Machine-learning estimates, not calculations

Formula & Case & Theory & Remark & Result \\
\hline
3C-silicon carbide & migration of the W_C–V_C pair, +2 charge state & estimated DFT-r2SCAN & - & migration barrier 5.3 eV \\
monoclinic hafnium oxide & Sn substitutional on Hf next to an interstitial Na atom (Sn_Hf–Na_i) & estimated DFT-HSE06 & shallow levels aren't counted & trap depth E_c − E_t (+1/−1) 1.43 eV \\